A machine-learned model estimated all of the following values to approximate the stated functional; they are not calculations or measurements. Some random noise has been added.

Next is interstitial Ta adjacent to O at a site normally held by Ge in germanium (remark: all defects neutral), where estimated HSE06 puts the defect-pair binding energy at 3.52 eV.
Estimated HSE06 binding energy for one Au atom in place of a host Al atom with an extra vanadium atom between lattice sites as its nearest neighbour in α-Al2O3 (remark: all defects neutral): 6.57 eV.
Estimated HSE06 predicts the neutral-interstitial binding energy for the B interstitial held at a complex of one vacancy and two In on adjoining lattice sites in germanium to be 4.37 eV.
Checked the estimated HSE06 pairwise binding energy for SiGe with the Ta_Si substitutional defect sitting right next to C substituting for Ge (remark: all defects neutral) and got 1.6 eV.
The estimated r2SCAN number for the bulk-to-interface segregation energy of the Hf interstitial at the interface of Si(111) with an overlayer of In (body-centred tetragonal) (remark: an idealized interface) is -1.0 eV.
Going by estimated r2SCAN, the segregation energy (final minus initial energy as the dopant leaves the semiconductor interior for the best interface site) for one Nb atom in an interstitial position sitting between the Gd3Si5 film and the SiGe(001) surface (remark: an idealized interface) should be about -1.62 eV.
The short answer is that the estimated r2SCAN segregation energy per atom (most stable interface position minus a position inside the semiconductor) for a single Li interstitial placed at the Os-on-Si(001) interface (remark: an idealized interface) is about -1.2 eV.
With the estimated r2SCAN functional, the work of separation after relaxation for an overlayer of Ti(0001) on ZnF2(100) (rutile structure) with Zr impurities at 6.8e14 cm⁻² at the buried interface (remark: not checked against measurements) works out to 2.2 J/m2.
Our estimated HSE06 estimate of the binding energy of the added interstitial for the C_i defect trapped by a vacancy whose nearest neighbours include one Ga in Ge (Fd-3m) (remark: all defects neutral) is 4.7 eV.
Checked the estimated r2SCAN+rVV10 relaxed film-substrate work of separation for Mo(110) on HfO2(001) (tetragonal zirconia structure) with a sheet density of 6.3e14 O atoms per cm² between them (remark: this method failed a lab check: a work of adhesion's change between two substrates) and got 2.2 J/m².
